Output of a DFT surrogate for real and hypothetical materials (not simulated directly).

With ML-r2SCAN+rVV10 with HSE06 band edges, we obtain for the Fe(110)/BeS(111)A interface, fit 3 (remark: this method failed a lab check) a φBn of 1.48 eV.

Calculations on a (100) slab of SrPd4P2 (#136) with ML-DFT (r2SCAN) yield a surface energy of 1.11 J m-2.